Neural-network predictions for known or invented materials (not calculations)

1. O6SeY2 (P2/c), neutral Y vacancy (V_{Y}), Y-rich limit: ML-r2SCAN formation energy 14.25 eV
2. Fe3MnZn2 (R-3m), neutral Fe vacancy (V_{Fe}), Fe-rich limit: ML-r2SCAN formation energy 1.19 eV
3. Al5AsC3 (Pna2_1), neutral C vacancy (V_{C}), C-rich limit: ML-r2SCAN formation energy 2.68 eV
4. BaIr2P2 (I4/mmm), neutral Ba vacancy (V_{Ba}), Ba-rich limit: ML-r2SCAN formation energy 2.77 eV
5. O4ScTi2 (I-42d), neutral O vacancy (V_{O}), O-rich limit: ML-r2SCAN formation energy 6.24 eV
6. Hf4Zr2Ti3Si6C5 (C2/m), neutral Zr vacancy, Zr-rich: ML-r2SCAN formation energy 5.17 eV
7. BiNi2O6Sr (R3), neutral O vacancy (V_{O}), O-rich limit: ML-r2SCAN formation energy 1.65 eV
8. Ag3K3Se8Te2 (C2/m), neutral Se vacancy (V_{Se}), Se-rich limit: ML-r2SCAN formation energy 0.42 eV
9. In5Sb5Sn24 (F-43m), neutral In vacancy (V_{In}), In-rich limit: ML-r2SCAN formation energy 1.25 eV
10. Si4V5 (Pnma), neutral vanadium vacancy (Vac_{V}), V-rich limit: ML-r2SCAN formation energy 1.89 eV
11. CrCs2O6Ti (Pnn2), neutral O vacancy (V_{O}), O-rich limit: ML-r2SCAN formation energy 2.47 eV
12. MnSe3Tl2 (P2_1/m), neutral Se vacancy (V_{Se}), Se-rich limit: ML-r2SCAN+rVV10 formation energy 0.89 eV
13. OTcTi3 (P4/nmm), neutral Tc vacancy (V_{Tc}), Tc-rich limit: ML-r2SCAN formation energy 2.55 eV
14. Li4N5ScTi2 (P2_1/c), neutral N vacancy (V_{N}), N-rich limit: ML-r2SCAN formation energy 3.87 eV
15. Ga3Ge2Zr3 (Pm), neutral Ge vacancy (V_{Ge}), Ge-rich limit: ML-r2SCAN formation energy 1.67 eV
16. Mg3Mo4N8Zr (P6_3/mmc), neutral N vacancy (V_{N}), N-rich limit: ML-r2SCAN formation energy 2.84 eV
17. Ra2MgUO6 (Fm-3m), neutral U vacancy, U-rich: ML-r2SCAN formation energy 16.01 eV
18. Bi2O9Ra4 (P6_3mc), neutral Bi vacancy (V_{Bi}), Bi-rich limit: ML-r2SCAN formation energy 6.45 eV
19. Co3FeS4 (P-43m), neutral Fe vacancy (V_{Fe}), Fe-rich limit: ML-r2SCAN formation energy 1.71 eV
20. AgPt2Si2 (Cmcm), neutral Pt vacancy, Pt-rich: ML-r2SCAN formation energy 1.91 eV
21. C3NV12 (P312), neutral N vacancy (Vac_{N}), N-rich limit: ML-r2SCAN+D4 formation energy 4.10 eV
22. FeO3Pd (Pnma), neutral Pd vacancy (V_{Pd}), Pd-rich limit: ML-r2SCAN+U formation energy 2.67 eV
23. Cu5Si (Amm2), neutral Si vacancy (V_{Si}), Si-rich limit: ML-r2SCAN formation energy 0.85 eV
24. NaSbSe2 (R-3m), neutral Se vacancy (V_{Se}), Se-rich limit: ML-r2SCANh formation energy 2.15 eV
25. AuCuS2Sb (Cmc2_1), neutral S vacancy (V_{S}), S-rich limit: ML-r2SCAN formation energy 1.14 eV
26. As2Bi2Ca3Pd4 (P-3m1), neutral As vacancy (V_{As}), As-rich limit: ML-r2SCAN formation energy 2.35 eV
27. SbSe2 (R3m), neutral Se vacancy (V_{Se}), Se-rich limit: ML-r2SCAN+rVV10 formation energy 0.42 eV
28. YRu4Ga6 (I-42m), neutral Y vacancy, Y-rich: ML-r2SCAN formation energy 4.41 eV
29. Ag8Ce3Te12Y (C2/m), neutral Ag vacancy (V_{Ag}), Ag-rich limit: ML-r2SCAN+rVV10 formation energy 0.45 eV
30. MnZrF6·4H2O (P2_1/c), neutral Mn vacancy (V_{Mn}), Mn-rich limit: ML-r2SCAN+rVV10 formation energy 4.80 eV
31. BSc2 (P-31m), neutral B vacancy (V_{B}), B-rich limit: ML-r2SCAN formation energy 1.64 eV
32. CdLi6S11SiTeZr3 (P-1), neutral Si vacancy (V_{Si}), Si-rich limit: ML-r2SCAN formation energy 3.47 eV